Values estimated by a neural network for possibly hypothetical materials (not simulated directly):

ML-DFT-r2SCAN run on BVGe (space group Fddd), neutral B vacancy, B-rich finished: energy of formation = 1.18 eV
ML-DFT-r2SCAN run on scandium nitride (space group P-6m2), V_{N}^{×}, in the nitrogen-rich limit finished: energy of formation = 3.37 eV
ML-DFT-r2SCAN run on HfPd2Pt (space group P4/mmm), neutral Pd vacancy, Pd-rich finished: energy of formation = 2.06 eV
ML-r2SCAN+rVV10 run on Hg3Cs2S4 (space group Ibam), V_{S}^{×}, in the sulfur-rich limit finished: energy of formation = 1.38 eV
ML-DFT-r2SCAN run on PbAu3 (space group R-3), V_{Au}^{×}, in the gold-rich limit finished: energy of formation = 0.19 eV
ML-r2SCAN+rVV10 run on ZnHg3TeSe3 (space group P-43m), neutral Hg vacancy, Hg-rich finished: energy of formation = 1.39 eV
ML-DFT-r2SCAN run on YPt12 (space group I4/mmm), neutral Pt vacancy, Pt-rich finished: energy of formation = 0.24 eV
ML-DFT-r2SCAN run on RhAl2Sc3O9 (space group P-3m1), V_{Rh}^{×}, in the rhodium-rich limit finished: energy of formation = 2.69 eV
ML-DFT-r2SCAN run on Zn6V17Ti2C12 (space group Cm), Vac_{C}^{×}, in the carbon-rich limit finished: energy of formation = 1.68 eV
ML-r2SCAN+rVV10 run on Zn7HgTe8 (space group F-43m), V_{Hg}^{×}, in the mercury-rich limit finished: energy of formation = 1.44 eV
ML-r2SCAN+rVV10 run on RbKGeS3 (space group C2/m), neutral S vacancy, S-rich finished: energy of formation = 1.53 eV
ML-DFT-r2SCAN run on Bi5Ir6Ba3 (space group Immm), V_{Bi}^{×}, in the bismuth-rich limit finished: energy of formation = 1.57 eV
ML-r2SCAN+rVV10 run on Tl2Ge2S5 (space group C2/c), V_{S}^{×}, in the sulfur-rich limit finished: energy of formation = 1.32 eV
ML-r2SCAN+rVV10 run on InGaSe3 (space group Pnma), neutral Se vacancy, Se-rich finished: energy of formation = 2.28 eV
ML-DFT-r2SCAN run on PdVSi (space group P4/nmm), neutral Pd vacancy, Pd-rich finished: energy of formation = 1.84 eV
ML-DFT-r2SCAN run on CaPuO4 (space group R-3m), neutral O vacancy, O-rich finished: energy of formation = 1.94 eV
ML-DFT-r2SCAN run on Pd7La3Ge4 (space group C2/m), V_{Pd}^{×}, in the palladium-rich limit finished: energy of formation = 1.23 eV
ML-DFT-PBEsol run on CuZr4AgGeBi (space group R-3), V_{Bi}^{×}, in the bismuth-rich limit finished: energy of formation = 3.28 eV
ML-DFT-r2SCAN run on PtHoAs (space group P63/mmc), V_{Ho}^{×}, in the holmium-rich limit finished: energy of formation = 4.11 eV
ML-DFT-r2SCAN run on Co4FeY2Ge3 (space group P4/m), V_{Ge}^{×}, in the germanium-rich limit finished: energy of formation = 2.93 eV
ML-DFT-r2SCAN run on Rb4GeSiO6 (space group Cm), V_{O}^{×}, in the oxygen-rich limit finished: energy of formation = 3.90 eV
ML-r2SCAN+U run on C3H4FeO5 (space group Pc), neutral O vacancy, O-rich finished: energy of formation = 3.60 eV
ML-DFT-HSE06 run on W2TiCs2TeO12 (space group C2/m), V_{O}^{×}, in the oxygen-rich limit finished: energy of formation = 2.04 eV
ML-DFT-r2SCAN run on Al4Zr2ScMg (space group Imma), V_{Zr}^{×}, in the zirconium-rich limit finished: energy of formation = 2.30 eV
ML-DFT-r2SCAN run on Ga7Y4La8Ge6 (space group C2/m), V_{Ge}^{×}, in the germanium-rich limit finished: energy of formation = 2.47 eV
ML-DFT-r2SCAN run on TiScN (space group C2/m), V_{N}^{×}, in the nitrogen-rich limit finished: energy of formation = 4.71 eV
ML-DFT-r2SCAN run on tetracalcium trialuminate (space group I-43m), V_{Ca}^{×}, in the calcium-rich limit finished: energy of formation = 10.79 eV
ML-r2SCAN+rVV10 run on GaSbSi2Te6 (space group R3), neutral Sb vacancy, Sb-rich finished: energy of formation = 1.54 eV
ML-DFT-r2SCAN run on HoK2F5 (space group Pnma), V_{Ho}^{×}, in the holmium-rich limit finished: energy of formation = 16.49 eV
ML-DFT-r2SCAN run on Tl2SrO2 (space group P63/mmc), neutral Tl vacancy, Tl-rich finished: energy of formation = 2.02 eV
ML-r2SCANh run on NiNa2O2 (space group P-3m1), V_{O}^{×}, in the oxygen-rich limit finished: energy of formation = 5.09 eV
ML-DFT-r2SCAN run on SnY4OS6 (space group P63mc), V_{Y}^{×}, in the yttrium-rich limit finished: energy of formation = 6.74 eV